Machine-learning estimates, not calculations

NiSb(0001) (P63/mmc) on top of Ni3Sn4(100) (C2/m)
functional: ML-r2SCAN+rVV10
work of interfacial separation: 2.87 J/m2

Nb3B2(110) (P4/mbm) on top of WB(001) (I41/amd)
functional: ML-r2SCAN+rVV10
work of interfacial separation: 4.99 J/m2